Machine-learning estimates, not calculations

o-HfO2 (Pca21), interstitial Be next to interstitial H
functional: ML-HSE06
remark: shallow levels aren't counted
+3/+1 level relative to the VBM: 3.49 eV